Estimates, from a fitted model

ML-estimated fundamental band gap [eV]:
BiCu₁.₂₁Mn₅.₇₉O₁₂ 1.18
Eu₂MnGe₂S₆Se 2.30
CaCu₂GeSe₄ 1.82
Sr₃SnSb₂O₈ 3.22
Bi₁.₇₄Sb₀.₂₆Te₃ 0.16
Al₀.₂As₀.₂Ga₀.₈P₀.₈ 2.21
GeS₀.₈₉Te₀.₁₁ 1.31
BeZn3Bi6TeS12 1.25
K₃CuCl₅ 2.11
Co₂MoSeO₇ 2.75
Ba₈S₁₅Pb₄ 1.86
LiSnAs 0.55
VCoO 0.57
Sr₂LaNbO₆ [P2₁/c, monoclinic] 3.95
RbLiEu₂SnS₆ 1.66
Sn₄In₀.₀₈Ga₁.₉₂S₇ 1.65
Sr₂ScAsO₆ 4.04
EuTe₄Cu₂Si 1.33
RbFe2F7 3.77
Cd₃Cl₂O₂ 3.27
BeIn₂GeAs₄ 0.99
Cu₀.₈₈Ga₀.₈₁₅Ge₀.₁₆₃₂Sn₀.₀₀₆₈S₂ 2.14
BiPbVS₅ 1.20
Ba₃Yb₂Pr₃Ag₃S₁₂ 1.99